Estimated by a model fitted to DFT

Formula	Theory	Remark	Work of separation W$_{sep}$ [J m⁻²]
orthorhombic CrB$_{4}$ (101)/cubic Nb$_{3}$Te (100) junction	ML-predicted r2SCAN+rVV10	-	4.29
monoclinic Mg$_{3}$P$_{2}$O$_{8}$ (011)/orthorhombic FeP$_{2}$ (001) junction	ML-predicted r2SCAN+rVV10	-	0.62
hexagonal VP (10$\bar{1}$0)/tetragonal ScVO$_{4}$ (110) junction	ML-predicted r2SCAN+rVV10	this method failed a lab check: work of separation	0.97
tetragonal La$_{2}$O$_{2}$Te (103)/rhombohedral Ga$_{2}$O$_{3}$ (0001) junction	ML-predicted r2SCAN+rVV10	-	1.34
hexagonal Pd$_{2}$Ge (10$\bar{1}$0)/hexagonal Pt$_{2}$Si$_{3}$ (0001) junction	ML-predicted r2SCAN+rVV10	-	2.79
cubic ScAl$_{3}$ (110)/orthorhombic TaB (010) junction	ML-predicted r2SCAN+rVV10	-	3.88
cubic Ag (100)/rhombohedral PdCoO$_{2}$ (01$\bar{1}$5) junction	ML-predicted r2SCAN+rVV10	-	2.06
trigonal Te (10$\bar{1}$0)/cubic LiI (100) junction	ML-predicted r2SCAN+rVV10	-	0.21
cubic MgAg (100)/orthorhombic AlGaN$_{2}$ (110) [wurtzite (10-10)] junction	ML-predicted r2SCAN+rVV10	this method failed a lab check: work of separation	1.91
P-43m Cu3VSe4(100) on Fd-3m MgAl2O4(100)	ML-predicted r2SCAN+rVV10	-	0.8
P63/mmc C(0001) on Pmmn TaNi3(001)	ML-predicted r2SCAN+rVV10	-	0.9
monoclinic NbTe$_{2}$ (10$\bar{1}$)/cubic MgTe$_{2}$ (100) junction	ML-predicted r2SCAN+rVV10	this method failed a lab check: work of separation	0.24
orthorhombic CoB (001)/W (100) [Pm$\bar{3}$n] junction	ML-predicted r2SCAN+rVV10	-	5.44
rhombohedral Zr$_{3}$O (0001)/hexagonal ScAl$_{3}$C$_{3}$ (0001) junction	ML-predicted r2SCAN+rVV10	this method failed a lab check: work of separation	2
hexagonal ZrTe (10$\bar{1}$0)/hexagonal NiSb (10$\bar{1}$0) junction	ML-predicted r2SCAN+rVV10	-	0.62
TiSi$_{2}$ (111) [Fddd]/orthorhombic NiB (010) junction	ML-predicted r2SCAN+rVV10	-	2.33
cubic Ta (100)/orthorhombic Ca$_{3}$AsN (100) junction	ML-predicted r2SCAN+rVV10	this method failed a lab check: work of separation	1.63
orthorhombic ZrGe$_{2}$ (010)/rhombohedral MnTiO$_{3}$ (01$\bar{1}$2) junction	ML-predicted r2SCAN+rVV10	this method failed a lab check: work of separation	2.25
cubic Nb$_{3}$Au (100)/orthorhombic ZrO$_{2}$ (100) junction	ML-predicted r2SCAN+rVV10	this method failed a lab check: work of separation	2.71
tetragonal CoPt (100)/hexagonal MoP (10$\bar{1}$1) junction	ML-predicted r2SCAN+rVV10	-	3.9
K (110)/GaN (11$\bar{2}$0)	ML-predicted r2SCAN+rVV10	this method failed its lab check	0.81
cubic ScPt (110)/cubic Cs$_{2}$GeF$_{6}$ (110) junction	ML-predicted r2SCAN+rVV10	this method failed a lab check: work of separation	0.78
Fm-3m Tl2PtCl6(111) on Fm-3m SrF2(111)	ML-predicted r2SCAN+rVV10	-	0.35
cubic Al (111)/cubic ZnGa$_{2}$O$_{4}$ (111) junction	ML-predicted r2SCAN+rVV10	this method failed a lab check: work of separation	2.69
P4/nbm BaAl2Te4(100) on Pnma BaH2(001)	ML-predicted r2SCAN+rVV10	-	0.25
orthorhombic VB (010)/orthorhombic AgCu$_{2}$PS$_{4}$ (010) junction	ML-predicted r2SCAN+rVV10	this method failed a lab check: work of separation	2.85
hexagonal ZrTe (10$\bar{1}$0)/cubic Nb$_{3}$Au (100) junction	ML-predicted r2SCAN+rVV10	-	1.71
SnSe (100) [Pnma]/rhombohedral RbSmS$_{2}$ (11$\bar{2}$0) junction	ML-predicted r2SCAN+rVV10	-	0.53
orthorhombic CaZrO$_{3}$ (100)/tetragonal LaOF (100) junction	ML-predicted r2SCAN+rVV10	-	1.14
hexagonal TaSi$_{2}$ (0001)/tetragonal Sr$_{4}$As$_{2}$O (101) junction	ML-predicted r2SCAN+rVV10	this method failed a lab check: work of separation	1.39
I4/mmm Ca4As2O(001) on Fm-3m KCl(100)	ML-predicted r2SCAN+rVV10	-	0.73
tetragonal Ni$_{3}$P (100)/cubic V (110) junction	ML-predicted r2SCAN+rVV10	-	5.09